{"formula": "P-43m Cu3VSe4(110) on P41212 TeO2(110)", "xc": "ML-r2SCAN+rVV10", "remark": "this method failed a lab check", "work of separation [J/m2]": 0.66}
{"formula": "LaCu2–AlAs(001) interface", "xc": "ML-DFT-r2SCAN", "interfacial energy γ [J/m2]": -0.77}
{"formula": "lanthanum(III) oxide(0001)", "sg": "P-3m1, #164", "case": "from the bulk band edges", "xc": "ML-DFT-r2SCAN", "ionization energy [eV]": 5.69}
{"formula": "MgNi2O4", "sg": "I4_1/a, #88", "case": "Mg–Ni antisite pair, charge: 0", "xc": "ML-r2SCAN+U", "energy cost of swapping two nearby atoms [eV]": 0.53}
{"formula": "MgBeGe3O8", "sg": "P2/m, #10", "xc": "ML-r2SCAN+U and HSE06", "static dielectric constant κ": 9.7}
{"formula": "P in Cu at 750 K", "xc": "ML-DFT-r2SCAN", "GB segregation free energy [eV]": -0.84}
{"formula": "(SiO2)0.705(La2O3)0.085(TiO2)0.159(B2O3)0.051 glass", "xc": "ML-r2SCAN with HSE06's shift", "remark": "a learned potential made the glass; this method failed a lab check", "estimated Tauc band gap [eV]": 4.73}
{"formula": "CaAg on AlN(000-1)", "xc": "ML-DFT-r2SCAN", "interfacial energy γ [J/m2]": 1.49}
{"formula": "MgMnSe2", "sg": "P-4m2", "case": "Mg migration by the interstitial mechanism, charge: 2, path: the easiest", "xc": "ML-HSE06 on a learned potential's paths", "migration energy [eV]": 0.69}
{"formula": "Au3Ti/a-Al2O3 gate stack, interfacial oxygen 7 nm⁻²", "xc": "ML-DFT-r2SCAN", "remark": "a learned potential made the glass", "unrelaxed work of separation [J/m2]": 3.16}
{"formula": "NbSe2/monolayer ZrNCl", "xc": "ML-r2SCAN+rVV10 with HSE06 band edges", "remark": "this method failed a lab check", "Φ_Bn [eV]": 1.13}
{"formula": "KHfReN4", "sg": "R-3m, #166", "xc": "ML-r2SCAN+rVV10", "estimated band gap [eV]": 2.03}